Machine-learning estimates for possibly hypothetical materials

compound & space group & system & theory & four-phonon percentage of the total scattering rate of heat-carrying phonons \\
\hline
Ca$_{2}$BC$_{2}$H & Pnma, no. 62 & temperature: 300 K & ML-DFT-r2SCAN & 10 \\
CdGa$_{2}$In$_{4}$Se$_{12}$Zn$_{2}$ & P$\bar{1}$, no. 2 & temperature: 300 K & ML-r2SCAN+rVV10 & 11 \\
Ba$_{3}$MoS$_{5}$ & Pnma, no. 62 & temperature: 300 K & ML-r2SCAN+rVV10 & 12 \\
CaTlON & Pca21 & at 300 K & ML-DFT-r2SCAN & 5.7 \\
GaPSe2S2 & P1 & for T = 300 K & ML-r2SCAN+rVV10 & 10 \\
N$_{2}$O$_{7}$V & P2$_{1}$, no. 4 & temperature: 300 K & ML-r2SCAN+U & 36 \\
Y3Tm3Ga2O12 & Cmc21 & at 300 K & ML-DFT-r2SCAN & 3.9 \\
O$_{7}$P$_{2}$V & C2/c, no. 15 & temperature: 300 K & ML-r2SCAN+U & 14 \\
KO$_{2}$Sc & P6$_{3}$/mmc, no. 194 & temperature: 300 K & ML-DFT-r2SCAN & 8 \\
silicon ditelluride & I4$_{1}$22, no. 98 & temperature: 300 K & ML-r2SCAN+rVV10 & 16 \\
HInSSe & Cmc2$_{1}$, no. 36 & temperature: 300 K & ML-r2SCAN+rVV10 & 11 \\
Be$_{2}$CdS$_{5}$Zn$_{2}$ & P1, no. 1 & temperature: 300 K & ML-r2SCAN+rVV10 & 8 \\
Ba$_{2}$BiNaTe & P$\bar{4}$3m, no. 215 & temperature: 300 K & ML-DFT-r2SCAN & 12 \\
Ca2Pt3O8 & P-3 & at 300 K & ML-r2SCAN+U & 3.4 \\
ordered ZnSe$_{0.875}$S$_{0.125}$ & F$\bar{4}$3m, no. 216 & temperature: 300 K & ML-DFT-r2SCAN & 14 \\
CaK$_{6}$S$_{4}$ & P6$_{3}$mc, no. 186 & temperature: 300 K & ML-r2SCAN+rVV10 & 8 \\
defect chalcopyrite magnesium gallium selenide & - & temperature: 300 K & ML-r2SCAN+rVV10 & 7 \\
manganese pyrophosphate & P2$_{1}$/c, no. 14 & temperature: 300 K & ML-r2SCAN+U & 21 \\
AgK$_{2}$TaTe$_{4}$ & Fddd, no. 70 & temperature: 300 K & ML-DFT-r2SCAN & 21 \\
AsGaP$_{2}$ & Cm, no. 8 & temperature: 300 K & ML-r2SCAN+rVV10 & 7 \\
FLa$_{4}$O$_{16}$Rb$_{5}$Si$_{4}$ & I$\bar{4}$, no. 82 & temperature: 300 K & ML-DFT-r2SCAN & 7 \\
MnSrKO4 & Pnma & for T = 300 K & ML-r2SCAN+U & 30 \\
Al$_{2}$AuCuS$_{4}$ & Fmm2, no. 42 & temperature: 300 K & ML-DFT-r2SCAN & 19 \\
CaMg$_{2}$O$_{10}$RuTa$_{2}$Y & P$\bar{1}$, no. 2 & temperature: 300 K & ML-DFT-r2SCAN & 7 \\
ordered La$_{3}$Te$_{1.5}$Se$_{1.5}$N & C2/m, no. 12 & temperature: 300 K & ML-r2SCAN+rVV10 & 10 \\
O$_{3}$SnW & P2$_{1}$/c, no. 14 & temperature: 300 K & ML-r2SCAN+U & 8 \\
GaNb$_{3}$O$_{9}$ & Pc, no. 7 & temperature: 300 K & ML-DFT-r2SCAN & 10 \\
BaF$_{6}$Pb & R$\bar{3}$, no. 148 & temperature: 300 K & ML-DFT-r2SCAN & 17 \\
BiCoS$_{3}$ & Pnma, no. 62 & temperature: 300 K & ML-DFT-r2SCAN & 9 \\
Nb$_{3}$O$_{6}$Y & R32, no. 155 & temperature: 300 K & ML-DFT-r2SCAN & 1.7 \\
AlO$_{6}$ScW & P$\bar{3}$1c, no. 163 & temperature: 300 K & ML-DFT-r2SCAN & 3.4 \\
lithium chromium oxide & P$\bar{3}$m1, no. 164 & temperature: 300 K & ML-DFT-r2SCAN & 15 \\